A fitted model's guesses (not calculations):

C12H8Cl2As4Be (space group P2_1/c, No. 14) / ML-r2SCAN+rVV10 / mean electron effective mass: 3 m_e
Pnma MoO3(100) on Pna21 ZnSiN2(010) / ML-r2SCAN+rVV10 with HSE06 band edges / valence offset (film less substrate): -1.7 eV
Li2ErCuBr6 (lithium erbium copper bromide) (space group C2, No. 5) / ML-r²SCAN / hole mass: 4 m_e
Au3NbTe4 (gold niobium telluride) (space group P-43m, No. 215), (110) surface / ML-r2SCAN+rVV10 / surface energy: 0.6 J/m2